ML estimates for materials that may not exist.

Cu1 S2 Zn1 [P-4m2, tetragonal] was studied in ML-r2SCAN meta-GGA, where its bulk resistivity at room temperature equals 26.0 μΩ·cm. Mn3CoB6Mo6Ru3 [P1] was studied in ML-r2SCAN meta-GGA (remark: without LO-TO splitting), where its highest phonon wavenumber at q = 0 (without LO–TO splitting) equals 612 cm^-1. Within ML-r2SCAN meta-GGA, N1 O8 Sc1 Tl2 Y2 Zr2 [P31m, trigonal] is found to have a total (electronic + ionic) dielectric constant of 31.8. F-43m DyNiSb(110) on P63/mcm Ti5Si3(10-11), fit 2 was studied in ML-r2SCAN+rVV10 (remark: this method failed a lab check), where its interfacial work of separation equals 2.80 J m-2. Within ML-HSE06 hybrid DFT, Ce2 La2 Mo5 O22 Tl2 [P-1, triclinic] is found to have a predicted band gap E_g of 2.53 eV. a PdH contact on CdTe(110) was studied in ML-r2SCAN with HSE06 band edges (remark: this method failed a lab check), where its Schottky barrier Φ_n equals 0.21 eV. Br2 Cs1 Rb1 [P4/mmm, tetragonal] was studied in ML-HSE06 hybrid DFT, where its predicted band gap E_g equals 5.44 eV. amorphous Fe70Ta22Zr8 alloy was studied in ML-r2SCAN meta-GGA (remark: a learned potential made the glass; the modulus is about 15% above a fully relaxed glass's), where its modulus of elasticity equals 137 GPa. amorphous 67.8SiO2-14.9Al2O3-17.2ZrO2 (mol%) was studied in ML-r2SCAN+rVV10 (remark: a learned potential made the glass), where its modulus of elasticity equals 80 GPa. Within ML-r2SCAN+rVV10, Ag(111) on MgB2(10−11) (aluminium diboride structure) (remark: this method failed a lab check) is found to have an interfacial work of separation of 2.02 J m-2. Within ML-r2SCAN+rVV10, Ag(001) deposited on ZnWO4(010) (wolframite structure) (remark: this method failed a lab check) is found to have an interfacial work of separation of 0.68 J m-2. Within ML-r2SCAN+rVV10, In2 Mg1 Te4 [I-4, tetragonal] is found to have a r2SCAN-BTE orientationally averaged lattice thermal conductivity at room temperature in the isotopically pure limit of 3.09 W/mK. Ba2 Ga1 Mo1 O6(001) surface [I4/m, tetragonal] was studied in ML-r2SCAN meta-GGA, where its surface energy γ equals 1.05 J m-2. Within ML-r2SCAN meta-GGA, Al3 Fe1 Pd2 [Pnma, orthorhombic] is found to have a modulus of elasticity in shear of 61 GPa. Within ML-r2SCAN+rVV10, C10H14ClN5O4 [P21/m, monoclinic] is found to have a ΔH_f of -0.32 eV/atom. Ba1 Hf1 O12 Ti4 [Cc, monoclinic] was studied in ML-r2SCAN+U+rVV10, where its predicted band gap E_g equals 2.56 eV. Within ML-DD-r2SCANH with spin-orbit coupling, MgPo2Te3Pb4 [C2] is found to have a predicted band gap E_g of 0.66 eV. Bi3 Sr1(211) surface [Pm-3m, cubic] was studied in ML-DFT (PBEsol), where its surface energy γ equals 0.47 J m-2. amorphous 25Al2O3-47.5MgO-27.5SiO2 (mol%) was studied in ML-r2SCAN meta-GGA (remark: a learned potential made the glass), where its predicted electronic band gap taking tail states into account equals 4.02 eV. Within ML-r2SCAN meta-GGA, As3 Hf1 Sc2 [I4/mmm, tetragonal] is found to have a modulus of elasticity in shear of 71 GPa. Within ML-r2SCAN+rVV10 with HSE06 band edges, the V(110)/arsenene monolayer junction (remark: this method failed a lab check) is found to have a Schottky barrier Φ_n of 0.92 eV. Within ML-r2SCAN+rVV10, Pbam Y4C5(010) on I41/amd HfSiO4(100) (remark: this method failed a lab check) is found to have an interfacial work of separation of 1.51 J m-2. Within ML-r2SCAN meta-GGA, a neutral Te monovacancy in Cu1 La1 O1 Te1 [P4/nmm, tetragonal] (μ_Te at the Te-rich limit) is found to have an E_form of 2.45 eV. Within ML-HSE06+D3, S5 Si1 Sr2 Zn1 [Cc, monoclinic] is found to have a predicted band gap E_g of 3.75 eV.